AlₓGa₁₋ₓN (x = 0.125)–Mg₀.₁₂₅Cd₀.₁₂₅Zn₀.₇₅O heterointerface, strained to GaN (0001) by ML-HSE06 with spin–orbit coupling (remark: this method failed a lab check) -> electron barrier from the first layer into the second -0.69 eV
In₀.₁₂₅Al₀.₅₆₂₅Ga₀.₃₁₂₅N–CdₓZn₁₋ₓO (x = 0.1875) heterointerface, strained to Al₀.₂₅Ga₀.₇₅N (0001) by ML-HSE06 with spin–orbit coupling (remark: this method failed a lab check) -> electron barrier from the first layer into the second -1.06 eV